Surrogate-model predictions

## indium monotelluride (100) [Fm-3m]/AlTi4N3(0001) [P63/mmc] interface
estimated r²SCAN+rVV10 results
work of separation: 2.71 J m⁻²

## Fd-3m TiW(111) [bcc (111)] on Pnma CoB(210)
estimated r²SCAN+rVV10 results
work of separation: 4.49 J m⁻²